Formula & Space group & Functional & Bulk over shear modulus \\
\hline
CoNbSe$_4$ & Pmn2$_1$ & ML-r2SCAN+rVV10 & 1.95 \\
Ge$_3$Ru$_4$Al & Pmmm & ML-r2SCAN meta-GGA & 2.59 \\
MnCoRhCu & F-43m & ML-r2SCAN meta-GGA & 2.78 \\
Zr6RuBe2 & P-62m & ML-r2SCAN meta-GGA & 2.66 \\
Y$_4$Ni$_3$Ag & Pmmm & ML-r2SCAN meta-GGA & 2.44 \\
La3KO6 & P2/m & ML-r2SCAN meta-GGA & 2.37 \\
SrAg4Ru2 & I4/mmm & ML-r2SCAN meta-GGA & 2.76 \\
CdTi$_4$O$_{10}$ & Cmmm & ML-r2SCAN+U & 2.67 \\
Ni5GaMn & P4/mmm & ML-r2SCAN meta-GGA & 2.28 \\
MgNiCuGe$_2$ & I-4m2 & ML-r2SCAN meta-GGA & 4.17 \\
Lu4SnTe3 & I4/mmm & ML-r2SCAN+rVV10 & 1.74 \\
Hf6Si4TeC5N & P2 & ML-r2SCAN meta-GGA & 1.42 \\